Estimated by a model fitted to DFT

orthorhombic PtGe (101) deposited on tetragonal Sr₄As₂O (101); surrogate r2SCAN+rVV10 (remark: this method failed a lab check: work of separation); work of separation 1.49 J/m²
cubic ErMg (100) deposited on rhombohedral Bi₂Te₃ (0001); surrogate r2SCAN+rVV10 (remark: this method failed a lab check: work of separation); work of separation 2.34 J/m²
orthorhombic Hf₃AlN (001) deposited on orthorhombic FeP₂ (010); surrogate r2SCAN+rVV10 (remark: this method failed a lab check: work of separation); work of separation 3 J/m²
cubic Cu₃TaS₄ (100) deposited on orthorhombic CaSnO₃ (010); surrogate r2SCAN+rVV10; work of separation 1.08 J/m²
hexagonal Ti₂AlN (0001) deposited on orthorhombic AlInN₂ (100) [wurtzite (11-20)]; surrogate r2SCAN+rVV10 (remark: this method failed a lab check: work of separation); work of separation 3.8 J/m²
cubic ScSe (100) deposited on hexagonal Zr₅Si₃ (101̄0); surrogate r2SCAN+rVV10; work of separation 1.96 J/m²
R-3m NaYS2(10-14) on Im-3 IrP3(100); surrogate r2SCAN+rVV10; work of separation 0.71 J/m²
tetragonal NdSF (001) deposited on monoclinic ZrSe₃ (001); surrogate r2SCAN+rVV10; work of separation 0.33 J/m²
Pm-3m LaPb3(111) on R-3m GaGeTe(0001); surrogate r2SCAN+rVV10 (remark: this method failed a lab check: work of separation); work of separation 0.46 J/m²
rhombohedral Ti₈C₅ (011̄5) deposited on cubic NbFeSb (110); surrogate r2SCAN+rVV10 (remark: this method failed a lab check: work of separation); work of separation 2.66 J/m²
Fd-3m LaPt2(100) on F-43m GaP(110); surrogate r2SCAN+rVV10 (remark: this method failed a lab check: work of separation); work of separation 1.92 J/m²
cubic Ag (100) deposited on cubic Co (100); surrogate r2SCAN+rVV10; work of separation 2.91 J/m²
R-3m Bi3Se4(0001) on R-3m Ca2AsI(0001); surrogate r2SCAN+rVV10 (remark: this method failed a lab check: work of separation); work of separation 0.17 J/m²
orthorhombic ScAlN₂ (110) [wurtzite (10-10)] deposited on orthorhombic Ca₃SiO (100); surrogate r2SCAN+rVV10; work of separation 1.68 J/m²
cubic Sc₃InN (110) deposited on trigonal Mg₃Nb₆O₁₁ (112̄0); surrogate r2SCAN+rVV10 (remark: this method failed a lab check: work of separation); work of separation 2.78 J/m²
orthorhombic Sn₂S₃ (101) deposited on orthorhombic CsO (010); surrogate r2SCAN+rVV10; work of separation 0.34 J/m²
cubic CuCl (110) deposited on hexagonal MnTe (101̄2); surrogate r2SCAN+rVV10; work of separation 0.43 J/m²
cubic ScPt (110) deposited on tetragonal Nb₃Si₂ (100); surrogate r2SCAN+rVV10; work of separation 3.01 J/m²
P-43m Cu3TaS4(100) on Pnma CaTiO3(010); surrogate r2SCAN+rVV10; work of separation 1.07 J/m²
Bi (0001) in contact with fluorite-structured NiSi₂ (111); surrogate r2SCAN+rVV10 (remark: this method has passed no lab check, and failed one on pairs that react); work of separation 0.64 J/m²
tetragonal BaTiO₃ (110) deposited on cubic SrZrO₃ (100); surrogate r2SCAN+rVV10; work of separation 1.58 J/m²
trigonal SrMg₂Sb₂ (101̄1) deposited on orthorhombic Si₂N₂O (010); surrogate r2SCAN+rVV10; work of separation 1.67 J/m²
rhombohedral Ti₅Al₂C₃ (0001) deposited on orthorhombic PtSi (011); surrogate r2SCAN+rVV10; work of separation 4.05 J/m²
Cmcm BaPd(111) on Fm-3m TiC(100); surrogate r2SCAN+rVV10; work of separation 1.47 J/m²